# Learned estimates of DFT results for known or invented materials

C1 N2 V4 (Imma, #74) by ML-r²SCAN => Drude plasma frequency calculated with r2SCAN 3.53 eV
melt-quenched amorphous Ti–La–Si–Al–O–N (21.5 at.% Ti, 13 at.% La, 4.9 at.% Si, 1.2 at.% Al, 29.7 at.% O and 29.7 at.% N) by ML-r2SCAN+rVV10 (remark: a learned potential made the glass) => ΔE_form -2.50 eV per atom
F6 Ge2 Sr1 (C2/m, #12) by ML-r2SCAN+rVV10 => predicted energy band gap 4.33 eV
HgNi2O3 (mercury nickel oxide) (R-3m, #166), (10-14) facet, from the bulk band edges by ML-r²SCAN => E_vac − E_VBM 5.22 eV
Bi1 Np1 O8 Se2 (P-1, #2) by ML-HSE06 => predicted energy band gap 3.17 eV
Ca2CdIrO6 (calcium cadmium iridium oxide) (R-3, #148) by ML-r²SCAN => rigidity modulus 44.8 GPa
ReO3 in contact with AlGaAs2(110) by ML-r2SCAN with HSE06 band edges (remark: this method failed a lab check) => n-type SBH 1.34 eV
Ca3Ta4N8 (calcium tantalum nitride) (R-3m, #166), (01-12) facet by ML-r²SCAN => γ_surf 1.00 J/m2
Cs2ZrCl6(111)/cubic CdS(110) interface by ML-r2SCAN+rVV10 with HSE06 band edges => valence band discontinuity ΔEv (positive if higher in Cs2ZrCl6) -1.72 eV
CrF3 (P3121) by ML-r²SCAN => electronic part of the relative permittivity at the r²SCAN level 2.75
Al-Co-Os-Pt compound Al8Co3Os3Pt2 (P-42m, #111) by ML-r²SCAN => ħω_p 3.84 eV
melt-quenched amorphous Al–Mg–In–Ga–O (21.2 at.% Al, 11.9 at.% Mg, 5.1 at.% In, 4.2 at.% Ga and 57.6 at.% O) by ML-r²SCAN (remark: a learned potential made the glass) => low-frequency dielectric constant 9.9
La3In2Ga (P-3m1) by ML-r²SCAN => rigidity modulus 22.2 GPa
MgAl2Se4(0001)/SnF4(001) interface by ML-r2SCAN+rVV10 with HSE06 band edges => valence band discontinuity ΔEv (positive if higher in MgAl2Se4) 5.31 eV
C6H17BClN (P21, #4) by ML-r2SCAN+rVV10 => mh 13.4 m_e
melt-quenched amorphous Al–Ge–W–O (12.9 at.% Al, 12.5 at.% Ge, 7.6 at.% W and 67.1 at.% O) by ML-r2SCAN+rVV10 (remark: a learned potential made the glass) => gravimetric density 4.21 g/cm³
ZrPtGe(101)/YCuS2(101) interface by ML-r2SCAN+rVV10 (remark: this method failed a lab check) => work of separation (WoS) 1.69 J/m2
Mn-Ag compound Mn5Ag (P-3m1, #164), (0001) facet by an ML model of the study of adsorption in HSE06+D4 (starting from r2SCAN's structures) => nitrogen adsorption energy E_ads at the HSE06-D4 level -1.34 eV
melt-quenched amorphous Zn–Sn–Ga–In–O (22.1 at.% Zn, 9.4 at.% Sn, 8.1 at.% Ga, 3 at.% In and 57.4 at.% O) by ML-r²SCAN (remark: a learned potential made the glass) => low-frequency dielectric constant 13.8
barium (Ba) (Fm-3m, #225), dilute solid solution of chromium by ML-r²SCAN => ΔH_sol (elemental solute reference) 1.29 eV
Ga0.1875In0.8125As/AlAs heterojunction, (001) orientation, at the in-plane lattice constant of AlAs0.75Sb0.25 by ML-HSE06 + spin-orbit coupling (remark: this method failed a lab check) => valence band discontinuity ΔEv (positive if higher in In0.8125Ga0.1875As) 0.63 eV
Ca3Sn2Pb3O8 (calcium tin lead oxide) (P21/c, #14) by ML-r²SCAN => mh 0.84 m_e
amorphous Si38Al34Y28 oxynitride with 20% N by ML-HSE06 (remark: a learned potential made the glass) => predicted energy gap including band tails 4.55 eV
crystalline TiAlN2 gate electrode on a-HfSiO4, with 7 interfacial O atoms per nm² by ML-r²SCAN (remark: a learned potential made the glass; this method failed a lab check) => gate electrode EWF 5.98 eV
Zr10Al2Ni2N3 (zirconium aluminum nickel nitride) (C2/m, #12) by ML-r²SCAN => predicted energy band gap 0.00 eV
Y-Ag-Ir compound Y2AgIr2 (C2/m, #12) by ML-r²SCAN => ħω_p 2.97 eV
Y-Fe-Hg compound YFeHg (Cmcm, #63) by ML-r²SCAN => rigidity modulus 32.3 GPa
Y2Cu2Pb (P4/mbm), (201) surface by ML-RPBE => nitrogen adsorption energy calculated with the RPBE functional -1.03 eV
F2 Mo1 O2 (C2/m, #12) by ML-HSE06 => predicted energy band gap 4.35 eV
BaCaPt3Ge2 (Pmma), (001) surface by ML-r²SCAN => ΔE_H* (r2SCAN) -0.44 eV
Ag2 Ga2 Ge1 S6 (Fdd2, #43) by ML-r²SCAN (remark: without LO-TO splitting) => highest-frequency Γ mode without LO–TO splitting 404 1/cm
NiSi(001) on a BaSiO3(001) substrate by ML-r2SCAN+rVV10 with HSE06 band edges (remark: this method failed a lab check) => n-type SBH 1.38 eV